ML-r2SCAN gives the (100) face of SrO (P21/c) (from the bulk band edges) an IP of 3.76 eV.
ML-r2SCAN gives Y3CrSiNiRh3 (Cmcm) a shear modulus of 51 GPa.
ML-r2SCAN+rVV10 gives LaCuO2(01-12) [R-3m]/BeS(100) [F-43m] (remark: this method failed a lab check) an interface separation energy of 1.41 J/m2.
ML-r2SCAN predicts that AgGeAl6 (P4/mmm) has an ω_p of 9.15 eV.